Neural-network predictions for materials that may not exist (not simulated directly)

crystal	functional	Schottky barrier Φ$_{n}$ [eV]
Ag(111)/MgF$_{2}$(110) (rutile type)	ML-r²SCAN+rVV10 with HSE06 band edges	2.78
Ir(111)/Li$_{2}$O(111) (antifluorite type)	ML-r²SCAN+rVV10 with HSE06 band edges	5.47